Calculated results with some random noise added

approximate HSE06 predicts that the F_O defect in monoclinic zirconium(IV) oxide has a transition level ε(+1/0) measured from the VBM of 4.48 eV.

approximate HSE06 gives the Ti_Hf-In_Hf complex in monoclinic hafnium(IV) oxide an E_b for (In_Hf–Ti_Hf)⁻² formed from In_Hf⁻¹ + Ti_Hf⁻¹ (positive means attraction) of -0.03 eV.